{"formula": "glassy aluminum magnesium oxynitride (Al0.66Mg0.34O0.532N0.532)", "xc": "ML-r2SCAN+rVV10", "remark": "a learned potential made the glass", "density [g/cm3]": 2.9}
{"formula": "glassy Se0.47As0.33Y0.2", "xc": "ML-r2SCAN+rVV10", "remark": "a learned potential made the glass", "elastic modulus [GPa]": 31}
{"formula": "glassy Al0.64Pb0.36O1.32", "xc": "ML-r2SCAN+rVV10", "remark": "a learned potential made the glass", "elastic modulus [GPa]": 65}
{"formula": "RbKPb2Sb2", "sg": "P3m1", "case": "temperature: 300", "xc": "ML-r2SCAN+rVV10", "lattice contribution to the thermal conductivity at 300 K (directional average, single isotope per element, r2SCAN + BTE) [W/mK]": 1.1}
{"formula": "glassy Ti0.67Al0.24Si0.09O1.88", "xc": "ML-r²SCAN", "remark": "a learned potential made the glass", "formation energy [eV atom⁻¹]": -2.9}
{"formula": "SrHfO3/Ba0.5Sr0.5TiO3 on KNbO3(001)", "xc": "an ML model of a dielectric-dependent hybrid + spin-orbit coupling", "remark": "this method failed a lab check", "VBM of SrHfO3 relative to Ba0.5Sr0.5TiO3 [eV]": -0.8}
{"formula": "H-terminated diamond (110)/Ta5Si3 interface", "xc": "ML-r2SCAN with HSE06 band edges", "remark": "this method failed a lab check", "n-type barrier height [eV]": 4.9}
{"formula": "Cu3TaS4", "sg": "P-43m", "case": "N on S's site", "xc": "ML-HSE", "remark": "further charges may be stable", "trap level E_t − E_v (0/1-) [eV]": 0.8}